However they are worded, all statements below give machine-learned estimates of the named method's results, not calculations or measurements. Some random noise has been added.

For the incremental binding energy (separate cluster and interstitial minus the combined complex, all neutral) for S at an interstitial site held at a monovacancy with three In substituted in its first shell in Ge (Fd-3m), the ML-predicted HSE06 value is about 4.1 eV.
Evaluating the impurity-modified work of separation for Fe(110)/B-ended TiB2(0001) (aluminium diboride structure) with an amount of F equivalent to 2/3 ML between film and substrate (remark: not checked against measurements) with ML-predicted r2SCAN gives about 1.69 J/m2.
Result for the nearest-neighbour pair of Sc on the Si sublattice and substitutional Sc on the Ge site in SiGe (remark: all defects neutral), ML-predicted HSE06 level, pairwise binding energy: 2.4 eV.
Q: What is the ML-predicted HSE06 cluster binding energy (isolated neutral vacancy and dopants minus the neutral cluster) for a vacancy decorated with four Bi on adjacent substitutional sites in Si? A: 7.1 eV.
For the complex formed when an interstitial Au atom joins a complex of one vacancy and three Se on adjoining lattice sites in germanium (remark: all defects neutral), ML-predicted HSE06 gives the interstitial-to-cluster binding energy as 2.66 eV.
For the relaxed separation energy per unit area of the interface between Sn(100) and Pd2Si(11-21) (Fe2P structure) containing 2.8 Mg atoms per square nanometre (remark: not checked against measurements), ML-predicted r2SCAN yields 1.11 J/m².
